Task: estimate the ML-r²SCAN+U result for the Ta_As–As_Ta double antisite in CrTaSrAsO<sub>7</sub> [I4<sub>1</sub>md] (charge: 0).
Answer: energy cost of swapping two nearby atoms 0.0 eV

Q: What does ML-r²SCAN+rVV10 give for the Si_Te–Te_Si double antisite in In<sub>8</sub>SiTe<sub>3</sub>Se<sub>3</sub> [R-3m] (charge: 0)?
A: The energy cost of swapping two nearby atoms is 0.7 eV.

Q: What does ML-r²SCAN give for Au and In on each other's sites in CuAu9In2 [P4/mmm] (charge: 0)?
A: The energy cost of swapping two nearby atoms is 0.0 eV.

Task: estimate the ML-r²SCAN result for the La_Ti–Ti_La double antisite in Ti<sub>21</sub>La<sub>4</sub>Ba<sub>7</sub>N<sub>32</sub> [Pmmn] (charge: 0).
Answer: energy cost of swapping two nearby atoms 2.7 eV

Q: What does ML-r²SCAN give for the K_Pa–Pa_K double antisite in PaBiK<sub>2</sub>O<sub>6</sub> [P4/mmm] (charge: 0)?
A: The energy cost of swapping two nearby atoms is 4.2 eV.

Task: estimate the ML-r²SCAN result for the Cu_Pd–Pd_Cu double antisite in Pd<sub>12</sub>OsMoCu<sub>2</sub> [P4/mmm] (charge: 0).
Answer: energy cost of swapping two nearby atoms -0.1 eV

Task: estimate the ML-r²SCAN result for the Te_Se–Se_Te double antisite in Mg<sub>5</sub>Se<sub>4</sub>Te [Immm] (charge: 0).
Answer: energy cost of swapping two nearby atoms -0.1 eV

Task: estimate the ML-r²SCAN result for the Si_Mg–Mg_Si double antisite in MgSiP<sub>2</sub> [I-42d] (charge: 0).
Answer: energy cost of swapping two nearby atoms 1.8 eV

Task: estimate the ML-r²SCAN result for the Be_Na–Na_Be double antisite in BeNaP [P6<sub>3</sub>/mmc] (charge: 0).
Answer: energy cost of swapping two nearby atoms 3.7 eV

Q: What does ML-r²SCAN give for La and Bi on each other's sites in La3Bi5 [Cmcm] (charge: 0)?
A: The energy cost of swapping two nearby atoms is 2.0 eV.

Q: What does ML-r²SCAN give for the Si_Zn–Zn_Si double antisite in Zn<sub>4</sub>BiCa<sub>2</sub>Si<sub>3</sub> [P-4m2] (charge: 0)?
A: The energy cost of swapping two nearby atoms is 0.0 eV.

Task: estimate the ML-r²SCAN result for Cu and Ga on each other's sites in CuGaBr2 [I-42d] (charge: 0).
Answer: energy cost of swapping two nearby atoms 0.5 eV

Task: estimate the ML-r²SCAN result for the Au_Sb–Sb_Au double antisite in AuNi<sub>3</sub>Sb<sub>6</sub> [R-3m] (charge: 0).
Answer: energy cost of swapping two nearby atoms 1.5 eV

Q: What does ML-r²SCAN+rVV10 give for the Y_Pm–Pm_Y double antisite in YPm<sub>2</sub>Tl<sub>3</sub>Te<sub>6</sub> [C2/m] (charge: 0)?
A: The energy cost of swapping two nearby atoms is 0.0 eV.

Q: What does ML-r²SCAN give for the Ti_Mn–Mn_Ti double antisite in TiMnCu<sub>2</sub> [Fm-3m] (charge: 0)?
A: The energy cost of swapping two nearby atoms is 0.0 eV.

Q: What does ML-r²SCAN give for the Fe_Ir–Ir_Fe double antisite in IrNiFe<sub>2</sub> [Cmmm] (charge: 0)?
A: The energy cost of swapping two nearby atoms is 0.1 eV.

Task: estimate the ML-r²SCAN result for C and Ta on each other's sites in Ta5MoC4 [P4mm] (charge: 0).
Answer: energy cost of swapping two nearby atoms 12.8 eV

Q: What does ML-r²SCAN give for the Ag_Nb–Nb_Ag double antisite in NbAgO<sub>3</sub> [R3c] (charge: 0)?
A: The energy cost of swapping two nearby atoms is 2.6 eV.

Task: estimate the ML-r²SCAN result for C and Os on each other's sites in Re4OsC [P-3m1] (charge: 0).
Answer: energy cost of swapping two nearby atoms 5.9 eV

Q: What does ML-r²SCAN give for Pd and B on each other's sites in PdB2P3 [Imm2] (charge: 0)?
A: The energy cost of swapping two nearby atoms is 2.0 eV.

Task: estimate the ML-r²SCAN result for Bi and Y on each other's sites in YBi3O6 [R3c] (charge: 0).
Answer: energy cost of swapping two nearby atoms 0.4 eV

Q: What does ML-r²SCAN give for the Si_Y–Y_Si double antisite in YSi<sub>2</sub> [Cmcm] (charge: 0)?
A: The energy cost of swapping two nearby atoms is 3.5 eV.

Task: estimate the ML-r²SCAN result for the Nb_W–W_Nb double antisite in NbW<sub>3</sub> [P4/mmm] (charge: 0).
Answer: energy cost of swapping two nearby atoms 0.0 eV

Q: What does ML-r²SCAN give for the Ga_Rh–Rh_Ga double antisite in Ga<sub>8</sub>Rh<sub>3</sub>Tm<sub>3</sub> [Immm] (charge: 0)?
A: The energy cost of swapping two nearby atoms is 0.7 eV.

Q: What does ML-r²SCAN give for the Pt_Mg–Mg_Pt double antisite in Pt<sub>3</sub>MgO<sub>6</sub> [Cmmm] (charge: 0)?
A: The energy cost of swapping two nearby atoms is 2.3 eV.

Q: What does ML-r²SCAN+U give for the Mg_Ni–Ni_Mg double antisite in Ni<sub>3</sub>MgO<sub>4</sub> [I4/mmm] (charge: 0)?
A: The energy cost of swapping two nearby atoms is 0.2 eV.

Q: What does ML-r²SCAN give for a single V ↔ Sc site swap in V<sub>8</sub>ScN<sub>9</sub> [P6<sub>3</sub>/mcm] (charge: 0)?
A: The energy cost of swapping two nearby atoms is 1.5 eV.

Q: What does ML-r²SCAN give for Zn and Nb on each other's sites in Hf3NbZn2C [Pnma] (charge: 0)?
A: The energy cost of swapping two nearby atoms is 1.8 eV.

Task: estimate the ML-r²SCAN result for the Si_Hf–Hf_Si double antisite in HfSi<sub>2</sub> [Cmcm] (charge: 0).
Answer: energy cost of swapping two nearby atoms 3.7 eV

Task: estimate the ML-r²SCAN result for the Sn_Cu–Cu_Sn double antisite in SnCu<sub>2</sub>S<sub>2</sub> [Pm] (charge: 0).
Answer: energy cost of swapping two nearby atoms 1.4 eV

Q: What does ML-r²SCAN give for the gold–tellurium anti-site defect pair in Ag3AuTe2 (silver gold telluride) [P-1] (charge: 0)?
A: The energy cost of swapping two nearby atoms is 1.1 eV.

Task: estimate the ML-r²SCAN result for the Co_Hf–Hf_Co double antisite in Zn<sub>3</sub>Co<sub>8</sub>Hf [P3m1] (charge: 0).
Answer: energy cost of swapping two nearby atoms 0.2 eV